These calculated values have been blurred a little, so none is exact

* monoclinic hafnium(IV) oxide, nearest-neighbor In$_{\mathrm{Hf}}$–Cu$_{\mathrm{i}}$ pair: approximate HSE06 (remark: the host may rearrange around In_Hf–Cu_i(-2)) transition level above valence band (0/-2) 4.84 eV
* HfZrO$_{4}$ (hafnium zirconate) [Pc], nearest-neighbor Al$_{\mathrm{Zr}}$–Y$_{\mathrm{Zr}}$ pair, ordered alloy phase: approximate HSE06 binding energy (positive if they attract) (Fermi level at the conduction band's bottom) -0.02 eV
* β-trisilicon tetranitride [P6$_{3}$/m], nearest-neighbor P$_{\mathrm{Si}}$–Ti$_{\mathrm{Si}}$ pair: approximate HSE06 binding energy (positive if they attract) (P_Si(-1) + Ti_Si(-1) → P_Si–Ti_Si(-2)) 0.46 eV
* GaAs (gallium monoarsenide), nearest-neighbor B$_{\mathrm{Ga}}$–Mg$_{\mathrm{Ga}}$ pair: approximate HSE06 binding energy (positive if they attract) (Fermi level at the valence band's top) 0.02 eV
* monoclinic ZrO2 [P21/c], Ga on Zr's site next to Ti on Zr's site: approximate HSE06 transition level above valence band (-2/-3) 5.62 eV
* alpha-aluminum(III) oxide, nearest-neighbor C$_{\mathrm{O}}$–V$_{\mathrm{O}}$ pair: approximate HSE06 (remark: the host may rearrange around C_O–v_O(+8); C_O–v_O(+8) may not be converged; C_O(+6) may not be converged) binding energy (positive if they attract) (Fermi level at the valence band's top) -3.06 eV
* bixbyite diindium trioxide [Ia$\bar{3}$], nearest-neighbor Al$_{\mathrm{In}}$–Mg$_{\mathrm{In}}$ pair: approximate HSE06 (remark: the host may rearrange around Al_In–Mg_In(+1); the host may rearrange around Al_In–Mg_In(+2)) transition level above valence band (+2/+1) 0.13 eV
* MoS2 [P63/mmc], vanadium migration by the interstitial mechanism, bulk 2H, charge +2, unpaired electrons: 3: approximate HSE06 (remark: r2SCAN's barrier changed by -0.14 eV from the smaller supercell to the larger, so it may not be converged in the cell's size) migration barrier (within the (0 0 1) plane) 1.14 eV
* α-tin(II) oxide [P4/nmm], nearest-neighbor N$_{\mathrm{O}}$–N$_{\mathrm{O}}$ pair: approximate HSE06 binding energy (positive if they attract) (Fermi level at mid-gap) -0.47 eV
* 4H-carborundum, nearest-neighbor B$_{\mathrm{Si}}$–Cl$_{\mathrm{C}}$ pair: approximate HSE06 binding energy (positive if they attract) (B_Si(-1) + Cl_C(+3) → B_Si–Cl_C(+2)) 2.81 eV
* beta-gallium sesquioxide, nearest-neighbor Al$_{\mathrm{Ga}}$–O$_{\mathrm{i}}$ pair: approximate HSE06 transition level above valence band (+1/0) 1.47 eV
* wurtzite GaN [P63mc], C on Ga's site next to Ge on Ga's site: approximate HSE06 binding energy (positive if they attract) (Fermi level at the valence band's top) -0.71 eV